# A fitted model's guesses (not calculations)

ML-r2SCAN+rVV10 gives cubic RuS$_{2}$(100)/tetragonal Cu$_{2}$ZnGeSe$_{4}$(001) (remark: this method failed a lab check) a W$_{sep}$ of 0.95 J/m^2.

ML-HSE predicts that Ca$_{2}$P$_{2}$Zn (Cmc2$_{1}$) has a high-frequency dielectric constant ε$_{∞}$ of 8.0.

ML-HSE predicts that AsDy$_{3}$Rb$_{3}$Se$_{20}$ (P3c1) (remark: 4f levels left out) has a predicted E$_{g}$ of 0.18 eV.

ML-r²SCAN predicts that Au$_{3}$CdSr$_{4}$ (Pmm2) has a predicted E$_{g}$ of 0.00 eV.

ML-r2SCAN with HSE06 band edges predicts that a missing W atom ($\mathrm{v_{W}}$) in O$_{9}$W$_{2}$Y$_{2}$ (P-1) (defect formation energy minimized over growth conditions) (remark: further charges may be stable) has an E$_{form}$ (E$_{F}$ at midgap) of 6.51 eV.

ML-r²SCAN predicts that Cu$_{14}$Ge$_{3}$SiZn$_{4}$ (P3m1) has an enthalpy of formation of 0.01 eV per atom.

ML-r²SCAN predicts that Ge$_{2}$Mg$_{3}$N$_{6}$Si (R-3m) has a predicted E$_{g}$ of 3.06 eV.

ML-r2SCAN+rVV10 predicts that Rb$_{2}$KCa$_{2}$Br$_{7}$ (I4/mmm) has an electron effective mass of 0.40 m_e.